| formula | space group | method | bulk modulus [GPa] |
|---|---|---|---|
| ZrAu | P4/mmm | ML-DFT (r2SCAN) | 141 |
| GdMg3N3 | P63/mmc | ML-DFT (r2SCAN) | 131 |